Q: What does ML-DFT-r2SCAN give for hexagonal strontium hydride in No. 187?
A: The ionic part of the relative permittivity is 7.

Q: What does ML-DFT-r2SCAN give for cubic Ca4Ga6O12Te in No. 217?
A: The ionic part of the relative permittivity is 6.

Q: What does ML-DFT-r2SCAN give for Hf7PbN10 in R-3m?
A: The ionic part of the relative permittivity is 39.

Task: estimate the ML-DFT-r2SCAN result for monoclinic Zn2Sn2SbAs3 in No. 5.
Answer: ionic part of the relative permittivity 2.2

Task: estimate the ML-DFT-r2SCAN result for orthorhombic Ba2NiF6 in No. 64.
Answer: ionic part of the relative permittivity 8

Task: estimate the ML-PBEsol+U result for monoclinic FeVO3 in No. 8.
Answer: ionic part of the relative permittivity 13

Task: estimate the ML-DFT-r2SCAN result for orthorhombic BiAuZrS3 in No. 19.
Answer: ionic part of the relative permittivity 17

Q: What does ML-DFT-r2SCAN give for orthorhombic AgYHfS4 in No. 74?
A: The ionic part of the relative permittivity is 11.

Task: estimate the ML-r²SCAN and r²SCAN+rVV10 result for rhombohedral Cd5Te4S in No. 160.
Answer: ionic part of the relative permittivity 3.3

Q: What does ML-DFT-r2SCAN give for monoclinic Ga2TiO5 in No. 4?
A: The ionic part of the relative permittivity is 15.

Task: estimate the ML-r²SCAN and r²SCAN+rVV10 result for K9Tb3InAuBr21 in P-1.
Answer: ionic part of the relative permittivity 4.3

Task: estimate the ML-DFT-r2SCAN result for tetragonal Zr3Pd4Sb4 in No. 121.
Answer: ionic part of the relative permittivity 2.9

Task: estimate the ML-r²SCAN and r²SCAN+rVV10 result for orthorhombic AcCuO2 in No. 25.
Answer: ionic part of the relative permittivity 9

Task: estimate the ML-r²SCAN and r²SCAN+rVV10 result for orthorhombic K2CsAlAs2 in No. 72.
Answer: ionic part of the relative permittivity 5

Q: What does ML-r²SCAN and r²SCAN+rVV10 give for monoclinic RbKBeI4 in No. 11?
A: The ionic part of the relative permittivity is 3.2.

Q: What does ML-r²SCAN+U and HSE06 give for SnMoF5 in P212121?
A: The ionic part of the relative permittivity is 10.

Q: What does ML-r²SCAN+U and HSE06 give for rhombohedral cobalt(II) chromate in No. 148?
A: The ionic part of the relative permittivity is 2.9.

Task: estimate the ML-DFT-r2SCAN result for tetragonal AcBi2O4Br in No. 123.
Answer: ionic part of the relative permittivity 26

Task: estimate the ML-r²SCAN and r²SCAN+rVV10 result for PbFCl-type samarium oxychloride.
Answer: ionic part of the relative permittivity 9

Task: estimate the ML-DFT-r2SCAN result for hexagonal Sc2TeIrCl2O6 in No. 173.
Answer: ionic part of the relative permittivity 8

Task: estimate the ML-DFT-r2SCAN result for SnBi2Nb2O9 in P2.
Answer: ionic part of the relative permittivity 63

Q: What does ML-DFT-PBEsol give for monoclinic C6H10O6 in No. 12?
A: The ionic part of the relative permittivity is 1.5.

Q: What does ML-r²SCAN and r²SCAN+rVV10 give for monoclinic C13H9NO2 in No. 4?
A: The ionic part of the relative permittivity is 0.8.

Q: What does ML-r²SCAN and HSE06 give for rhombohedral PdCrF6 in No. 148?
A: The ionic part of the relative permittivity is 2.4.

Task: estimate the ML-r²SCAN and r²SCAN+rVV10 result for ZnAs2O4 in C2/m.
Answer: ionic part of the relative permittivity 7

Q: What does ML-DFT-r2SCAN give for cubic Al24SbAs2P21 in No. 216?
A: The ionic part of the relative permittivity is 2.3.

Task: estimate the ML-DFT-r2SCAN result for triclinic C2H6BiN9OS in No. 2.
Answer: ionic part of the relative permittivity 7

Q: What does ML-DFT-r2SCAN give for tetragonal YGd(PO4)2 in No. 119?
A: The ionic part of the relative permittivity is 6.

Task: estimate the ML-DFT-r2SCAN result for monoclinic Pb2SO5 in No. 15.
Answer: ionic part of the relative permittivity 25

Q: What does ML-r²SCAN and r²SCAN+rVV10 give for orthorhombic TaMnSe3 in No. 74?
A: The ionic part of the relative permittivity is 8.

Task: estimate the ML-DFT-r2SCAN result for tetragonal Ag2AlBO4 in No. 82.
Answer: ionic part of the relative permittivity 6

Q: What does ML-DFT-r2SCAN give for monoclinic SbTeO4 in No. 5?
A: The ionic part of the relative permittivity is 21.